Estimates, from a fitted model

# ML-estimated bandgap [electronvolts]; ML-estimated Debye temperature [kelvin]
LiMg4P3 | 2.01, 501
FeEr(SeO3)3 | 2.67, 312
ZrS0.9Te1.1 | 0.67, 214
CsAgWO4 | 3.51, 157
CsPb0.36Sn0.64I3 | 1.31, 115
Cs2ZnSn3S8 [P21/c] | 2.75, 185
RbBa0.08Hg0.92I3 | 2.55, 100
K2NaAsS4 | 3.04, 216
CuInGaS2O2 | 1.40, 302
CoPS4 | 1.91, 277
Na1.2Cs1.8B20 | 1.75, 806
Ge0.5Sn1.5Sb2Te5 | 0.44, 170
Mg3Ca2Ge2N6 | 3.26, 564
La0.2Bi1.8O3 | 2.95, 250
CuNb0.3Ta0.7N2 | 1.41, 377
Pr4VAg2Br3O17 | 2.78, 303
Na2PdI6 | 1.22, 109
SrSi3BiIO8 | 3.76, 333
CuP15 | 1.34, 364
Na2Ge2Cd3Se8 | 2.28, 176
Zn0.92Hg0.08Se | 2.10, 256
Sr2YbBi2 [P-3m1] | 0.47, 163
CuGa0.98Sn0.02S2 | 2.41, 350
GeNF | 4.24, 445